Calculated results with some random noise added

Crystal & Symmetry & Case & Functional & Remark & Result \\
\hline
zinc blende CdTe & F$\bar{4}$3m, cubic & substitutional As impurity at the Te site neighboring a substitutional P impurity at the Te site & approximate HSE06 & the host may rearrange around As_Te(+1); the host may rearrange around P_Te(+1) & pair binding energy (As$_{Te}^{+}$ + P$_{Te}^{+}$ -> (As$_{Te}$-P$_{Te}$)$^{2+}$, isolated defects minus complex) 0.49 eV \\
4H-SiC & P6$_3$mc, hexagonal & substitutional Ge impurity at the Si site neighboring a vacancy on the C sublattice & approximate HSE06 & - & E(-/2-) - E$_{VBM}$ 2.83 eV \\
beta-Ga$_2$O$_3$ & - & substitutional S impurity at the O site neighboring an O interstitial & approximate HSE06 & - & pair binding energy (neutral defects, isolated defects minus complex) 1.59 eV \\
ordered Hf$_{0.5}$Zr$_{0.5}$O$_2$ & Pc, monoclinic & substitutional Ti impurity at the Hf site neighboring a substitutional Y impurity at the Zr site, an ordered alloy & approximate HSE06 & the host may rearrange around Ti_Hf–Y_Zr(+1) & E(+/0) - E$_{VBM}$ 0.53 eV \\
zinc blende GaAs & - & antisite Ga on the As sublattice neighboring a substitutional Si impurity at the As site & approximate HSE06 & - & pair binding energy (Ga$_{As}^{+}$ + Si$_{As}^{-}$ -> (Ga$_{As}$-Si$_{As}$)$^{0}$, isolated defects minus complex) 0.46 eV \\
periclase (MgO) & - & magnesium divacancy & approximate HSE06 & v_Mg–v_Mg(0) can rearrange into a lower defect; the host may rearrange around v_Mg–v_Mg(0) & pair binding energy (V$_{Mg}^{0}$ + V$_{Mg}^{0}$ -> (V$_{Mg}$-V$_{Mg}$)$^{0}$, isolated defects minus complex) 0.93 eV \\
AlAs & F-43m & Sb migration by the interstitial mechanism, zinc-blende, charge +1 & approximate r2SCAN & - & E$_m$ (3D) 0.62 eV \\
m-ZrO$_2$ & - & substitutional Cl impurity at the O site neighboring a substitutional Sc impurity at the Zr site & approximate HSE06 & - & E(0/-) - E$_{VBM}$ 5.16 eV \\
ZrSiO$_4$ & I4$_1$/amd, tetragonal & substitutional Al impurity at the Si site neighboring H at an interstitial site & approximate HSE06 & - & pair binding energy (Al$_{Si}^{-}$ + H$_{i}^{-}$ -> (Al$_{Si}$-H$_{i}$)$^{2-}$, isolated defects minus complex) 0.01 eV \\
InGaZnO$_4$ & P2/m, monoclinic & substitutional N impurity at the O site neighboring a substitutional Sn impurity at the In site, an ordered alloy & approximate HSE06 & - & E(+/0) - E$_{VBM}$ 1.42 eV \\
θ-Al$_2$O$_3$ & - & substitutional Hf impurity at the Al site neighboring a substitutional Si impurity at the Al site & approximate HSE06 & - & E(0/-) - E$_{VBM}$ 6.25 eV \\
hexagonal La2O3 & P-3m1 & Al on La's site next to Y on La's site & approximate HSE06 & - & pair binding energy (Al$_{La}^{0}$ + Y$_{La}^{0}$ -> (Al$_{La}$-Y$_{La}$)$^{0}$, isolated defects minus complex) 0.4 eV \\
alpha-quartz SiO$_2$ & P3$_2$21, trigonal & substitutional Hf impurity at the Si site neighboring a substitutional S impurity at the O site & approximate HSE06 & - & pair binding energy (neutral defects, isolated defects minus complex) 0.09 eV \\
alpha-quartz GeO$_2$ & P3$_1$21, trigonal & substitutional F impurity at the O site & approximate HSE06 & - & E(+/-) - E$_{VBM}$ 4.55 eV \\
cubic diamond (C) & - & B on a lattice site neighboring Ge on a lattice site & approximate HSE06 & - & E(+/0) - E$_{VBM}$ 0.28 eV \\
HfO$_2$ & Pca2$_1$, orthorhombic & substitutional F impurity at the O site neighboring a substitutional Sc impurity at the Hf site & approximate HSE06 & - & pair binding energy (neutral defects, isolated defects minus complex) 5.49 eV \\
bixbyite In$_2$O$_3$ & Ia$\bar{3}$, cubic & substitutional Ga impurity at the In site neighboring a substitutional Zn impurity at the In site & approximate HSE06 & - & pair binding energy (neutral defects, isolated defects minus complex) 0.09 eV \\
diamond cubic Si & Fd-3m & Zn on Si's site next to interstitial Ni & approximate HSE06 & at or just beyond a band edge in HSE06 & E(-/2-) - E$_{VBM}$ 1.25 eV \\
zinc blende BN & - & boron–nitrogen divacancy & approximate HSE06 & v_N can rearrange into a lower defect & pair binding energy (V$_{B}^{2-}$ + V$_{N}^{+}$ -> (V$_{B}$-V$_{N}$)$^{-}$, isolated defects minus complex) 3.33 eV \\
hafnon (HfSiO$_4$) & - & substitutional N impurity at the O site & approximate HSE06 & - & E(0/-) - E$_{VBM}$ 3.06 eV \\
CaF$_2$ & Fm$\bar{3}$m, cubic & calcium divacancy & approximate HSE06 & the host may rearrange around v_Ca–v_Ca(-1); the host may rearrange around v_Ca–v_Ca(-2) & E(-/2-) - E$_{VBM}$ 1.91 eV \\
beta-Si3N4 & P63/m & B on Si's site next to Si on N's site & approximate HSE06 & B_Si–Si_N can rearrange into a lower defect & pair binding energy (B$_{Si}^{0}$ + Si$_{N}^{+}$ -> (B$_{Si}$-Si$_{N}$)$^{+}$, isolated defects minus complex) 2.19 eV \\
ZnS & F$\bar{4}$3m, cubic & Na–vacancy pair moving on the Zn sublattice, zinc-blende, 3- charge state & approximate HSE06 & The guest and the vacancy have formal charges of one sign, so they may repel, and be kept together only by the definition; In r2SCAN a form with the empty site further from the guest, or the host further rearranged, lies up to 0.3 eV below the lowest compact form; The r2SCAN search in 216 sites also met a path whose top is at only about 0.9 eV & E$_m$ (3D) 1.24 eV \\
TiSi$_2$ & Fddd, orthorhombic & diffusion of interstitial N, C54 & approximate r2SCAN & - & [0 1 1] migration barrier 0.75 eV \\